# Properties predicted by machine learning for materials that may not exist (not calculations)

We ran ML-r2SCAN+U on MnHfO3 (P-62c, no. 190) (300 K) and found that its κL (isotopically pure) is 6 W/(m K).

When YbHoTe4O11 (C2/c, no. 15) (300 K) is calculated with ML-r2SCAN meta-GGA, the κL (isotopically pure) is 2.2 W/(m K).

When GeAs2 (Pbam, no. 55) is calculated with ML-r2SCAN+D4, the directionally averaged lattice thermal conductivity κl at 300 K for a monoisotopic composition (Peierls–Boltzmann equation, r2SCAN) is 11 W/(m K).

We ran ML-r2SCAN meta-GGA on Ba2BiAg5S6 (C2/m, no. 12) (300 K) and found that its κL (isotopically pure) is 0.5 W/(m K).

We ran ML-r2SCAN+U on Ni4Ta2O9 (P-3c1, no. 165) (300 K) and found that its κL (isotopically pure) is 8 W/(m K).

We ran ML-r2SCAN meta-GGA on KNaSrTiF8 (F-43m, no. 216) (300 K) and found that its κL (isotopically pure) is 1.2 W/(m K).

When CaThMg2Zr2F18 (P4mm, no. 99) (temperature: 300) is calculated with ML-r2SCAN meta-GGA, the directionally averaged lattice thermal conductivity κl at 300 K for a monoisotopic composition (Peierls–Boltzmann equation, r2SCAN) is 1.5 W/(m K).

We ran ML-r2SCAN+rVV10 on RbLa2Ag3Te5 (Cmcm, no. 63) (300 K) and found that its κL (isotopically pure) is 0.6 W/(m K).

When NaLi7Zn4Hg4I16 (I-42m, no. 121) (300 K) is calculated with ML-r2SCAN meta-GGA, the κL (isotopically pure) is 0.31 W/(m K).

When AgScTe2 (P-421m, no. 113) (temperature: 300) is calculated with ML-r2SCAN+rVV10, the directionally averaged lattice thermal conductivity κl at 300 K for a monoisotopic composition (Peierls–Boltzmann equation, r2SCAN) is 1.2 W/(m K).

We ran ML-r2SCAN+rVV10 on Pa2N3Cl (C2/m, no. 12) (300 K) and found that its κL (isotopically pure) is 7 W/(m K).

When Nd3Gd3O8F2 (Ccce) (at 300 K) is calculated with ML-r2SCAN meta-GGA, the κL (isotopically pure) is 3.2 W/(m K).

We ran ML-r2SCAN+rVV10 on NiAl2S4 (P-3m1, no. 164) (300 K) and found that its κL (isotopically pure) is 20 W/(m K).

We ran ML-r2SCAN meta-GGA on AgNaSc2Te4 (R3m, no. 160) (temperature: 300) and found that its directionally averaged lattice thermal conductivity κl at 300 K for a monoisotopic composition (Peierls–Boltzmann equation, r2SCAN) is 1.0 W/(m K).

We ran ML-r2SCAN+U on CeTiO4 (I41/a) (at 300 K) and found that its κL (isotopically pure) is 5 W/(m K).

We ran ML-r2SCAN meta-GGA on AuScS2 (P63/mmc) and found that its directionally averaged lattice thermal conductivity κl at 300 K for a monoisotopic composition (Peierls–Boltzmann equation, r2SCAN) is 9 W/(m K).

When TlSrUBr6 (P-31c, no. 163) (300 K) is calculated with ML-r2SCAN+U+rVV10, the κL (isotopically pure) is 0.5 W/(m K).

When SiB3N4 (R-3m) is calculated with ML-r2SCAN+rVV10, the directionally averaged lattice thermal conductivity κl at 300 K for a monoisotopic composition (Peierls–Boltzmann equation, r2SCAN) is 168 W/(m K).

When CrVMo2O6 (R3, no. 146) is calculated with ML-r2SCAN meta-GGA, the directionally averaged lattice thermal conductivity κl at 300 K for a monoisotopic composition (Peierls–Boltzmann equation, r2SCAN) is 24 W/(m K).

When zircon-type TbVO4 (300 K) is calculated with ML-r2SCAN meta-GGA, the κL (isotopically pure) is 9 W/(m K).

When LiTaSeS (P63mc, no. 186) (300 K) is calculated with ML-r2SCAN+rVV10, the κL (isotopically pure) is 13 W/(m K).

We ran ML-r2SCAN meta-GGA on Mg3Zn4CdSe6S5 (P1, no. 1) and found that its directionally averaged lattice thermal conductivity κl at 300 K for a monoisotopic composition (Peierls–Boltzmann equation, r2SCAN) is 4 W/(m K).

We ran ML-r2SCAN meta-GGA on Y2O2(GeO3) (Cmcm, no. 63) (temperature: 300) and found that its directionally averaged lattice thermal conductivity κl at 300 K for a monoisotopic composition (Peierls–Boltzmann equation, r2SCAN) is 6 W/(m K).

When SrB2O4 (Pbcn) (at 300 K) is calculated with ML-r2SCAN meta-GGA, the κL (isotopically pure) is 4 W/(m K).